## NaSmSnO4 in P4/nmm
ML-r²SCAN results
bulk modulus: 120 GPa

## Si/amorphous Ta0.9Pr0.1O2.4 interface
ML-r2SCAN with hybrid band edges results
remark: a learned potential made the glass; this method failed a lab check; 4f levels left out
conduction band discontinuity (Ta0.9Pr0.1O2.4 relative to Si): 0.73 eV

## tin aluminum indium oxide glass (Sn0.35Al0.33In0.32O1.675)
ML-r²SCAN results
remark: a learned potential made the glass
static k value: 13.3

## LiTbBH7 in P-1, #2
ML-r2SCAN and HSE06 results
ion-clamped dielectric constant: 3.69

## SiAlON glass (29.4 at.% Si, 12 at.% Al, 22.3 at.% O and 36.3 at.% N)
ML-r2SCAN+rVV10 results
remark: a learned potential made the glass
density ρ: 2.94 g/cm3

## Pd2AgSi2 in P4/mbm
ML-r²SCAN results
enthalpy of formation: -0.29 eV atom⁻¹

## Cs2Na2CeSe2S2 in I4/mmm, #139, T/K = 300
ML-r2SCAN+rVV10 results
κ_lat without phonon-isotope scattering: 1.88 W/m-K

## MgMn6Sn6 in P6/mmm, #191
ML-r²SCAN results
estimated band gap: 0.00 eV